All values below are estimates from a machine-learned model of what the named method would give, not calculations or measurements. Some random noise has been added.

ML-estimated r2SCAN puts the relaxed separation work (lower of the values for leaving the impurity on the film or on the substrate) for CuPd(110) on Sr-ended cubic perovskite-type SrVO3(001) with 1.1e15 atoms/cm² of H between them (remark: not checked against measurements) at about 0.9 J/m2.
Evaluating the best-site segregation energy for a single Au interstitial located at the Si(001)/RhGe boundary (remark: an idealized interface) with ML-estimated r2SCAN gives about -2.2 eV.
If you need the solute segregation energy (energy with the dopant at its preferred interface site less that with it in the semiconductor) for an extra Cr atom between lattice sites at an interface site in the Pt/Si(110) stack (remark: an idealized interface), ML-estimated r2SCAN gives -1.71 eV.
The value we adopt for the ML-estimated HSE06 neutral complex binding energy of the first-neighbour pair formed by substitutional Ca on the Ge site and Hf at an interstitial site in germanium is about 2.1 eV.
With the ML-estimated r2SCAN functional, the best-site segregation energy for substitutional Te at the junction of Cd and Si(001) (remark: an idealized interface) works out to -2.35 eV.
This section concerns Cu at a site normally held by Ge next to the Fe_i defect in SiGe, ordered as zinc blende (the real alloy is random), whose binding energy (cost of moving the two defects far apart, all species neutral) in ML-estimated HSE06 is 1.2 eV.
Checked the ML-estimated HSE06 binding energy (separated minus paired, all defects neutral) for a defect pair in TiO2 (I41/amd) with a vacancy on the O sublattice next to H substituting for O and got 0.61 eV.
For reference, the ML-estimated HSE06 pair binding energy (energy of the isolated neutral defects minus that of the neutral pair) for vanadium at a site normally held by C as a nearest neighbour of O at a site normally held by C in diamond is about 4.4 eV.
For the dopant-decorated vacancy Te2V in Ge with an extra Ni atom between lattice sites attached, ML-estimated HSE06 gives the sequential binding energy (energy with which the preformed neutral cluster holds one further neutral interstitial) as 2.3 eV.
System: a pair of adjacent defects in ZnSe (F-43m) comprising Sr occupying one Zn site and a single Te atom replacing Se; functional: ML-estimated HSE06; neutral-pair binding energy (positive when the pair is more stable than its separate neutral parts): 0.11 eV.
For the As_Si substitutional defect at the boundary between SiGe(110) and a film of ScSi (CrB type) (remark: an idealized interface), the interfacial segregation energy at the ML-estimated r2SCAN level of theory is about -1.9 eV.
According to ML-estimated r2SCAN, the best-site segregation energy for Na at an interstitial site placed at the amorphous Dy0.9Si0.1O1.55-on-SiGe(001) interface (remark: an idealized interface; a learned potential made the glass) equals -3.1 eV.
Note that the ML-estimated r2SCAN relaxed separation energy per unit area for the Ru(0001)/litharge-type PbO(001) interface with 3/4 ML of S (remark: not checked against measurements) is 0.0 J/m².
